Neural-network predictions (not calculations).

With ML-DFT (PBEsol), we obtain for Ca5Zn5Si3Sn2 (Cmm2) a predicted band gap of 0.00 eV.
With ML-r2SCAN meta-GGA, we obtain for SrMg(SbO₄)F (P2₁/c) a predicted band gap of 3.73 eV.